Neither calculated nor measured, every value below is a machine-learned model's estimate of what the named method would find. Some random noise has been added.

Method: ML-HSE06; property: binding energy for neutral defects (energy cost of separating the pair); structure: the Mo_i–As_Hf pair in zircon-type HfSiO4; value: about 2.9 eV.
With the ML-r2SCAN+rVV10 functional, the work of separation after relaxation for the Sc (0001)/Si2N2O (110) stack with 1.3e15 N atoms per square centimetre between the layers (remark: this method failed its lab check) works out to 2.3 J/m².
ML-HSE06 | a pair made of a substitutional Sb impurity at the P site and Cr in an interstitial position (Sb_P–Cr_i) in ZB InP | binding energy E_b (isolated defects minus complex) for neutral defects | 0.2 eV
With ML-HSE06, the trap binding energy (last interstitial only, all species neutral, positive if trapped) for Si containing an interstitial Al atom attached to a single S2V defect is 3.3 eV.
Checked the ML-HSE06 trap binding energy (last interstitial only, all species neutral, positive if trapped) for the defect in diamond-cubic Ge (Fd-3m, No. 227) made by adding Hf at an interstitial site to a cluster of three Ga substituted next to a vacancy and got about 2.3 eV.
System: In (101) in contact with NiSi2 (110) across an interface containing F impurities at 1.3e15 cm⁻² (remark: not checked against measurements); functional: ML-r2SCAN; work of separation (relaxed separated slabs minus the joined interface, per unit area, with the impurity on its preferred side): 0.39 J/m².
The ML-r2SCAN value of the segregation energy per dopant atom for an interface between amorphous Al2Si2O7 and Ge (100) containing N at an interstitial site (remark: an idealized interface; a learned potential made the glass) is -0.5 eV.
ML-r2SCAN segregation energy (minimum dopant energy over interface sites minus its energy within the semiconductor) for interstitial Cl at the PtZn/Si (100) interface (remark: an idealized interface): -2.74 eV.
Q: What is the ML-r2SCAN work of separation for TiAl (101) deposited over an amount of H equivalent to 0.71 ML on ZrO2-terminated BaZrO3 (001) (remark: not checked against measurements)? A: 0.59 J/m².
What does ML-HSE06 give for the complex binding energy (positive if bound) for neutral pair from neutral constituents of the Cd-Al pair ($\mathrm{Cd_{Si}}$–$\mathrm{Al_{i}}$) in zinc-blende Si$_{0.5}$Ge$_{0.5}$ (alloy in an ordered configuration)? 2.11 eV.
Note on V_N–Pd_i in hexagonal boron nitride: binding energy of the complex (isolated defects minus complex) for neutral pair from neutral constituents with ML-HSE06 is 5.4 eV.
Within the ML-r2SCAN approximation, the minimum segregation energy (interface minus semiconductor interior, at the most favourable site) for CaSi on Ge (100) with P at a site normally held by Ge at the interface (remark: an idealized interface) takes the value -1.2 eV.
